Estimates, from a fitted model

For each compound: ML-estimated polycrystalline bulk modulus [gigapascals]; ML-estimated shear modulus G [GPa]
Y0.98La0.02As0.994P0.006O4: 142 59
EuHCl2: 29.7 15.2
Rb0.75Na0.25F: 30.8 14.9
Al4Co3: 155 93
S0.05Ir0.95: 338 193
TiReSe3S: 49.0 27.3
ZnSiSb2: 59 33.2
Li4Pd24: 163 52
Ti(WO4)2: 79 33.2
Ba7Mn2Bi6O18: 68 35.6
Sm0.05Er1.95Ti2O7: 204 101
MgTe4: 30.2 18.1
ZnBr: 18.8 9.5
Ce2RhGa8: 87 49.1
PAlCd2O8: 95 32.8
Tb2B5: 149 109